Br20Ga6Gd3Rb2 (space group P2) by ML-r2SCAN+rVV10 → bulk modulus K 12.8 GPa
AuIn2/Cd2SeTe (110) Schottky junction by ML-r²SCAN → interface energy per unit area 0.51 J m⁻²
Al3B20Ti7 (space group Pmmm) by ML-r²SCAN → G 201 GPa
Mo6Nb2TaW3 (space group Immm), (001) surface by ML-r²SCAN → work function Φ 4.55 eV